crystal & theory & remark & work of separation [J/m²] \\
\hline
BaMoO₃ (111) (Pm-3m) grown on AuGe (0001) (P6₃/mmc), lattice match 3 & ML-r2SCAN+rVV10 & this method failed a lab check & 2.49 \\
TiGe₂ (010) (Fddd) grown on GaAs (110) (F-43m) & ML-r2SCAN+rVV10 & this method failed a lab check & 1.27 \\
PdCoO₂ (0001) (R-3m) grown on TiN (100) (Fm-3m) & ML-r2SCAN+rVV10 & this method failed a lab check & 3.56 \\
KCl (110) (Fm-3m) grown on Ge (110) (Fd-3m), lattice match 2 & ML-r2SCAN+rVV10 & this method failed a lab check & 0.34 \\
CsPbBr₃ (110) (Pm-3m) grown on CaZn₂P₂ (0001) (P-3m1), lattice match 2 & ML-r2SCAN+rVV10 & this method failed a lab check & 0.37 \\
BeSiN₂ (010) (Pna2₁) grown on Co (111) (Fm-3m), lattice match 2 & ML-r2SCAN+rVV10 & this method failed a lab check & 2.82 \\
SrTa₄O₁₁ (10-12) (P6₃22) grown on InN (11-20) (P6₃mc) & ML-r2SCAN+rVV10 & this method failed a lab check & 1.46 \\
Nb (110) (Im-3m) grown on ZrOS (110) (P2₁3) & ML-r2SCAN+rVV10 & this method failed a lab check & 2.25 \\
Cmcm ZrSi2(010) on Pnnm NiSb2(101) & ML-r2SCAN+rVV10 & this method failed a lab check & 2.20 \\
CoCr₂O₄ (111) (Fd-3m) grown on CuRhO₂ (01-12) (R-3m) & ML-r2SCAN+rVV10 & this method failed a lab check & 1.66 \\
AlNbO₄ (110) (C2/m) grown on AgInTe₂ (001) (I-42d) & ML-r2SCAN+rVV10 & this method failed a lab check & 0.33 \\
R-3m KLaTe2(10-14) on Pm-3m HfRu(110) & ML-r2SCAN+rVV10 & this method failed a lab check & 1.61 \\
RbF (100) (Fm-3m) grown on Cr₂O₃ (0001) (R-3c) & ML-r2SCAN+rVV10 & this method failed a lab check & 1.24 \\
CaTe (100) (Fm-3m) grown on Mo (111) (Im-3m) & ML-r2SCAN+rVV10 & this method failed a lab check & 1.58 \\
SrHg (111) (Pm-3m) grown on WSi₂ (101) (I4/mmm) & ML-r2SCAN+rVV10 & this method failed a lab check & 1.98 \\
Fm-3m Pt(100) on P-6m2 TaN(10-11), fit 4 & ML-r2SCAN+rVV10 & this method failed a lab check & 5.97 \\
ZrPtGe (001) (Pnma) grown on W₂C (111) (Pbcn) & ML-r2SCAN+rVV10 & this method failed a lab check & 4.08 \\
P6/mmm ThIr5(0001) on Fm-3m InTe(111) & ML-r2SCAN+rVV10 & this method failed a lab check & 2.75 \\
ZnSiN₂ (010) (Pna2₁) grown on Cu (100) (Fm-3m) & ML-r2SCAN+rVV10 & this method failed a lab check & 2.16 \\
PtGe (011) (Pnma) grown on SiC₂N₄ (100) (Pn-3m) & ML-r2SCAN+rVV10 & this method failed a lab check & 1.01 \\
Nb₃B₂ (100) (P4/mbm) grown on SnO₂ (110) (P4₂/mnm), lattice match 2 & ML-r2SCAN+rVV10 & this method failed a lab check & 3.16 \\
Ti₂O₃ (01-12) (R-3c) grown on MoS₂ (0001) (R3m) & ML-r2SCAN+rVV10 & this method failed a lab check & 0.80 \\
MgTe (11-20) (P6₃mc) grown on Ba₂TiO₄ (10-1) (P2₁/c) & ML-r2SCAN+rVV10 & this method failed a lab check & 0.96 \\
Mg₂Ge (110) (Fm-3m) grown on SrNb₂O₆ (010) (P2₁/c) & ML-r2SCAN+rVV10 & this method failed a lab check & 1.06 \\
InGaO₃ (10-12) (P6₃/mmc) grown on PtCoO₂ (01-12) (R-3m), lattice match 2 & ML-r2SCAN+rVV10 & this method failed a lab check & 1.61 \\
ScPO₄ (110) (I4₁/amd) grown on BiVO₄ (010) (C2/c) & ML-r2SCAN+rVV10 & this method failed a lab check & 0.92 \\
LiRhO₂ (10-14) (R-3m) grown on CuSbS₂ (001) (Pnma) & ML-r2SCAN+rVV10 & this method failed a lab check & 1.12 \\
SmRh (100) (Pm-3m) grown on Ru (10-10) (P6₃/mmc) & ML-r2SCAN+rVV10 & this method failed a lab check & 4.54 \\
C2/c LiTa3O8(110) on I41/a SrWO4(001) & ML-r2SCAN+rVV10 & this method failed a lab check & 1.10 \\
Fm-3m Cu(100) on I-42d SiO2(001) & ML-r2SCAN+rVV10 & this method failed a lab check & 1.60 \\
TaAs₂ (20-1) (C2/m) grown on K₂Te (110) (Fm-3m) & ML-r2SCAN+rVV10 & this method failed a lab check & 0.65 \\
ZnAl₂Te₄ (100) (I-4) grown on BN (100) (F-43m) & ML-r2SCAN+rVV10 & this method failed a lab check & 0.80 \\